According to ML-RPBE, the (011) surface of ZrIn13C5 in Cm has a RPBE adsorption energy of CO of -0.33 eV. According to ML-r²SCAN+rVV10, CsS2(001) surface in C2/m has a surface formation energy of 0.22 J/m².